K3VO3S (space group P2_1/m), substitutional barium on the potassium site
functional: ML-HSE06
remark: further charges may be stable
E(0/+) - E_VBM: 3.43 eV

CdSnF6 (space group R-3), substitutional boron on the tin site
functional: ML-r2SCAN with HSE06 band edges
remark: further charges may be stable
E(0/+) - E_VBM: 1.94 eV

chalcopyrite MgGeSb2, substitutional arsenic on the germanium site
functional: ML-DD-RSH-CAM
remark: further charges may be stable
E(0/+) - E_VBM: 0.71 eV

Ca10(O2)(PO4)6 (space group P-3), substitutional chlorine on the oxygen site
functional: ML-r2SCAN with HSE06 band edges
remark: further charges may be stable
E(0/+) - E_VBM: 2.82 eV

RaZn2As2 (space group I4/mmm), arsenic-on-zinc antisite defect
functional: ML-r2SCAN+rVV10 with HSE06 band edges
remark: further charges may be stable
E(0/+) - E_VBM: 0.42 eV

Na3MnS4 (space group P-43m), interstitial Cr
functional: ML-DD-RSH-CAM
remark: further charges may be stable
E(0/+) - E_VBM: 2.05 eV

RbSb2 (space group C2/m), substitutional sulfur on the antimony site
functional: ML-HSE06
remark: further charges may be stable
E(0/+) - E_VBM: 0.27 eV

Ni2V2O7 (space group C2/c), V on Ni's site
functional: ML-r2SCAN with HSE06 band edges
remark: further charges may be stable
E(0/+) - E_VBM: 2.79 eV

NbRuSb (space group F-43m), interstitial H
functional: ML-DD-RSH-CAM
remark: further charges may be stable
E(0/+) - E_VBM: 0.91 eV

tellurium dioxide (space group Fdd2), substitutional chlorine on the oxygen site
functional: ML-HSE06
remark: further charges may be stable
E(0/+) - E_VBM: 2.93 eV

bismuth oxide (space group C2/m), substitutional germanium on the bismuth site
functional: ML-PBE0
remark: further charges may be stable
E(0/+) - E_VBM: 2.01 eV

Sr2CoTaO6 (space group Fm-3m), Cl on O's site
functional: ML-HSE06
remark: further charges may be stable
E(0/+) - E_VBM: 2.67 eV

Al4SnO7 (space group Pmn2_1), substitutional vanadium on the aluminum site
functional: ML-r2SCAN with HSE06 band edges
remark: further charges may be stable
E(0/+) - E_VBM: 1.93 eV

Sr(BF4)2 (space group P-3m1), B vacancy
functional: ML-HSE06
remark: further charges may be stable
E(0/+) - E_VBM: 2.51 eV

Tl2CdGeSe4 (space group I-42m), substitutional magnesium on the cadmium site
functional: ML-DD-RSH-CAM
remark: further charges may be stable
E(0/+) - E_VBM: 0.01 eV

Ca3Hg3Sb4 (space group I-43d), Hg on Ca's site
functional: ML-HSE06
remark: further charges may be stable
E(0/+) - E_VBM: 0.10 eV

K3Ag3As2 (space group R-3m), substitutional strontium on the silver site
functional: ML-r2SCAN+rVV10 with HSE06 band edges
remark: further charges may be stable
E(0/+) - E_VBM: 1.47 eV

AgCuCdSiS4 (space group I-4), substitutional indium on the cadmium site
functional: ML-HSE06
remark: further charges may be stable
E(0/+) - E_VBM: 1.79 eV

AgAlO2 (space group R-3m), V on Al's site
functional: ML-HSE06
remark: further charges may be stable
E(0/+) - E_VBM: 1.15 eV

AgNaCdSiSe4 (space group I-4), Cd on Ag's site
functional: ML-r2SCAN with HSE06 band edges
remark: further charges may be stable
E(0/+) - E_VBM: 1.96 eV

gallium selenide (space group R3m), substitutional iodine on the selenium site
functional: ML-r2SCAN+rVV10 with HSE06 band edges
remark: further charges may be stable
E(0/+) - E_VBM: 1.30 eV

BaMg5Bi4 (space group P-3m1), In on Ba's site
functional: ML-r2SCAN+rVV10 with HSE06 band edges
remark: further charges may be stable
E(0/+) - E_VBM: 0.09 eV

γ-orthorhombic boron, copper at an interstitial site
functional: ML-HSE06
remark: further charges may be stable
E(0/+) - E_VBM: 2.19 eV

CoSn2O3 (space group Pnma), oxygen vacancy defect
functional: ML-r2SCAN with HSE06 band edges
remark: further charges may be stable
E(0/+) - E_VBM: 0.64 eV